These calculated values have been blurred a little, so none is exact.

Using approximate DFT-HSE06, we find that the E_mig for 3D diffusion for the Te–vacancy pair moving on the C sublattice in diamond-cubic carbon (neutral charge state) (remark: r2SCAN's barrier changed by -0.51 eV from the smaller supercell to the larger, so it may not be converged in the cell's size) is 10.7 eV.
The approximate DFT-r2SCAN value of the energy barrier for migration along [0 0 1] for Cu migration by the interstitial mechanism in TiO2 (P42/mnm, rutile, charge +2, unpaired electrons: 1) is 0.04 eV.
This section concerns migration of the Mn interstitial in bixbyite yttria (3+ charge state, unpaired electrons: 4) (remark: r2SCAN's barrier changed by -0.33 eV from the smaller supercell to the larger, so it may not be converged in the cell's size), whose E_mig for 3D diffusion in approximate DFT-HSE06 is about 1.2 eV.
Our approximate DFT-r2SCAN estimate of the E_mig for 3D diffusion for Br migration by the interstitial mechanism in BeO (P63mc, wurtzite, charge -1) is 2.3 eV.
The E_mig for 3D diffusion that approximate DFT-r2SCAN assigns to migration of the F interstitial in fcc platinum is 0.79 eV.
If you need the energy barrier for migration along [0 0 1] for Br migration by the interstitial mechanism in GeO2 (P3121, α-quartz, charge -1), approximate DFT-r2SCAN gives 0.26 eV.
[approximate DFT-HSE06] The E_mig for 3D diffusion for migration of the Sn interstitial in diamond-cubic germanium (neutral charge state) (remark: The lowest form's or the saddle's largest moves, in the smaller cell and then in HSE06, add up to over 0.8 Å, so HSE06's value is less sure) is about 0.8 eV.
The approximate DFT-HSE06 number for the energy barrier for migration along [0 1 0] of Au migration by the interstitial mechanism in InGaZnO4 (P2/m, ordered crystalline, charge +1) (remark: r2SCAN's barrier changed by +0.31 eV from the smaller supercell to the larger, so it may not be converged in the cell's size) is 0.6 eV.
Note on vanadium migration by the interstitial mechanism in MgO (Fm-3m, rock-salt, charge +3, unpaired electrons: 2) (remark: In r2SCAN a form with the displaced host atom further from the guest, or the host further rearranged, lies up to 0.7 eV below the lowest compact form): E_mig for 3D diffusion with approximate DFT-r2SCAN is 0.5 eV.
Question: For migration of the Sb interstitial in rhombohedral LAO (3+ charge state), what is the E_mig for 3D diffusion in approximate DFT-HSE06? Answer: 1.67 eV.
For a system consisting of the La–vacancy pair moving on the Y sublattice in bixbyite yttria (3- charge state), the approximate DFT-r2SCAN E_mig for 3D diffusion is about 3.1 eV.
